Estimates for ideal, clean interfaces

With surrogate r2SCAN+rVV10, we obtain for I4/mcm W2B(001) on Pm-3m SrHg(110) a work of separation of 2.34 J/m².

Calculations on Hf5Te4 (110) on a NbIr (101) substrate with surrogate r2SCAN+rVV10 yield a work of separation of 2.04 J/m².

With surrogate r2SCAN+rVV10, we obtain for Im-3m Mo(100) on I4/mcm Mo5Ge3(100) a work of separation of 3.72 J/m².

Calculations on Cu3Au (110) on a cubic LaAlO3 (110) substrate with surrogate r2SCAN+rVV10 (remark: this method failed a lab check: work of separation) yield a work of separation of 1.51 J/m².

With surrogate r2SCAN+rVV10, we obtain for Nb2Se (100) on a GaAs (110) substrate (remark: this method failed a lab check: work of separation) a work of separation of 1.12 J/m².

Calculations on the Bi2O3 (−101) (bismite type)–Hf (0001) interface with surrogate r2SCAN+rVV10 (remark: this method failed a lab check: a work of adhesion's change between two substrates) yield a work of separation of 3.01 J/m².

Calculations on NbAs2 (001) on a TaNi3 (010) substrate with surrogate r2SCAN+rVV10 yield a work of separation of 4.22 J/m².

Calculations on CoF2 (100) on a BiGaO3 (001) substrate with surrogate r2SCAN+rVV10 yield a work of separation of 0.83 J/m².